crystal, functional, remark, result
Zr55B23Ir15Si7 metallic glass, ML-r2SCAN meta-GGA, a learned potential made the glass, mass density ρm 8.04 g/cm³
"YB2/Si(110) stack, with B segregation", ML-r2SCAN meta-GGA, -, interfacial energy σ 0.82 J/m2